Learned estimates of DFT results:

We ran ML-DFT (r2SCAN) on amorphous Sn90Zr6Ge4 oxide (remark: a learned potential made the glass) and found that its zero-frequency dielectric constant is 14.9.
We ran ML-DFT (r2SCAN) on Ge–Te–Se glass (21 at.% Ge, 5 at.% Te and 74 at.% Se) (remark: a learned potential made the glass) and found that its zero-frequency dielectric constant is 8.6.
We ran ML-DFT (r2SCAN) on amorphous Si57Hf22Co21 oxide (remark: a learned potential made the glass) and found that its zero-frequency dielectric constant is 7.15.
We ran ML-DFT (r2SCAN) on Ge–Te–Se glass (30 at.% Ge, 51 at.% Te and 19 at.% Se) (remark: a learned potential made the glass) and found that its zero-frequency dielectric constant is 19.8.
When Ga–Ge–Sb–S glass (18 at.% Ga, 35 at.% Ge, 22 at.% Sb and 25 at.% S) is calculated with ML-DFT (r2SCAN) (remark: a learned potential made the glass), the zero-frequency dielectric constant is 23.2.
We ran ML-DFT (r2SCAN) on BHfON glass (23.8 at.% B, 14.6 at.% Hf, 54.8 at.% O and 6.8 at.% N) (remark: a learned potential made the glass) and found that its zero-frequency dielectric constant is 9.5.
When In–Sn–Ge–Te glass (15 at.% In, 7 at.% Sn, 69 at.% Ge and 9 at.% Te) is calculated with ML-DFT (r2SCAN) (remark: a learned potential made the glass), the zero-frequency dielectric constant is 28.2.
When silicon boron indium aluminum oxide glass (B/(Si+B+In+Al) = 0.2, In/(Si+B+In+Al) = 0.18, Al/(Si+B+In+Al) = 0.11) is calculated with ML-DFT (r2SCAN) (remark: a learned potential made the glass), the zero-frequency dielectric constant is 5.77.
We ran ML-DFT (r2SCAN) on amorphous Y69As31 oxide (remark: a learned potential made the glass) and found that its zero-frequency dielectric constant is 15.4.
We ran ML-DFT (r2SCAN) on Hf–Sb–S glass (13 at.% Hf, 39 at.% Sb and 48 at.% S) (remark: a learned potential made the glass) and found that its zero-frequency dielectric constant is 23.9.
When SiAlON glass (21.2 at.% Si, 18.8 at.% Al, 39 at.% O and 21 at.% N) is calculated with ML-DFT (r2SCAN) (remark: a learned potential made the glass), the zero-frequency dielectric constant is 7.6.
When hafnium niobium oxide glass (Nb/(Hf+Nb) = 0.37) is calculated with ML-DFT (r2SCAN) (remark: a learned potential made the glass), the zero-frequency dielectric constant is 20.3.